Machine-learning estimates, not calculations

ML-predicted HSE06 run on 4H-silicon carbide, B atom occupying a C lattice site complexed with interstitial Cl (remark: shallow levels aren't counted) finished: (0/2-) transition level below the conduction band = 0.02 eV